# A fitted model's guesses for real and hypothetical materials

Task: estimate the ML-r²SCAN+U shifted to the HSE06 gap result for KSrCoF6 (Imma).
Answer: 589 nm absorption coefficient due to k-conserving transitions 0.0 per μm

Q: What does ML-r²SCAN+rVV10 give for BaSrSSe (R3m) (T = 300 K)?
A: The phonon frequency at which cumulative κ_lat reaches 90% of the total is 103 cm⁻¹.

Task: estimate the ML-r²SCAN+U result for the potassium tin oxide K2SnO2 (P-3m1).
Answer: estimated band-gap deformation potential dE_g/d ln V -0.55 eV

Q: What does ML-HSE06 give for half-Heusler TaRuSb (100) (from the bulk band edges)?
A: The electron affinity χ is 3.28 eV.